Predictions of a model fitted to DFT (not first-principles results):

We ran ML-r2SCAN meta-GGA on MnFe2Nb6 (space group C2/m) and found that its Drude plasma frequency is 3.2 eV.